# A fitted model's guesses (not simulated directly)

With ML-HSE06 + SOC, we obtain for the GaAs/In0.25Al0.0625Ga0.6875As heterojunction grown on GaAs(110) (remark: this method failed a lab check) a CBM of the second layer relative to the first layer of -0.1 eV. Calculations on the Ba2Cu2O7TlY(001) surface [P4/mmm] (from the bulk band edges) with ML-HSE06 yield an IP of 4.5 eV.